orthorhombic Sn2LiBa3As3 (P222_1, #17); ML-r2SCAN+rVV10 (remark: without LO-TO splitting); top zone-centre optical mode: 293 1/cm